Compound, Symmetry, Theory, Vibrational free energy (298 K) [meV/atom]
ordered Ba0.5Sr0.5CoF4, "P-1, triclinic", ML-r2SCAN+U, -1
ordered TiTe0.25SeS0.75, "P21/m, monoclinic", ML-r2SCAN+rVV10, -12
Mn2BaSb2, "P-3m1, trigonal", ML-r2SCAN+rVV10, -48
NiV2O6, C2/m, ML-r2SCAN+U, 52
Ca8In2Ag7P9, P21/c, ML-r²SCAN, -26
Ti3Nd4O12, "R-3, rhombohedral", ML-r²SCAN, 34
HfTi3Ag2Ge4, I4/mmm, ML-r²SCAN, -23
SrSb2O4, "C2/m, monoclinic", ML-r2SCAN+rVV10, 15
Sb2Se, P4/nmm, ML-r2SCAN+rVV10, -62
Ni9LaGe4, "I4/mcm, tetragonal", ML-r²SCAN, -17
MoIn2MnHfCl2O8, "P21/c, monoclinic", ML-r2SCAN+U, 25
Ca2Y2CdSnGe4, Fm-3m, ML-r²SCAN, -39
Ba2MgSnSe4, P-42m, ML-r²SCAN, -56
Fe7V3Mg3O20, "P-1, triclinic", ML-r2SCAN+U, 49
Zr3TeSe2S3, C2, ML-r2SCAN+rVV10, -20
Al3In2Ac3O12, "Ia-3d, cubic", ML-r²SCAN, 40